Values estimated by a neural network for materials that may not exist (not calculations)

crystal, symmetry, method, bulk modulus [GPa]
BaCaV(NO₄)₂, #2, ML-r²SCAN+U, 50.4
Rh₃Pt₅Zn₄, #123, ML-r2SCAN, 221
YMg₄Ga₂, #65, ML-r2SCAN, 54
Zr₂WRh, #225, ML-r2SCAN, 183
rock salt neptunium monosulfide, -, ML-r²SCAN+rVV10, 96
Y₃TbS₆, #206, ML-r2SCAN, 69
KRbSn₂O₃, #166, ML-r²SCAN+rVV10, 34.7
Ba₈Al₅Ga₃₅Pt₂₄, #164, ML-r2SCAN, 90